Approximate values from a learned model.

We ran ML-r2SCAN+rVV10 on La-Si-O glass (cation ratio La:Si = 54:46) (remark: a learned potential made the glass) and found that its density ρ is 4.84 g/cc.
We ran ML-r2SCAN on the amorphous HfO₂–crystalline Tc₃AlN₄ interface, with 7 interfacial O atoms per nm² (remark: a learned potential made the glass) and found that its work of separation with slabs frozen at the interface geometry is 3.96 J m-2.